{"formula": "Na₂CdGeS₄", "sg": "I4̄2m, no. 121", "xc": "ML-r²SCAN, averaged at 300 K, over all directions", "mean hole mass [mₑ]": 1.28}
{"formula": "NaI", "sg": "F-43m", "xc": "ML-r2SCAN", "bulk modulus [GPa]": 13.1}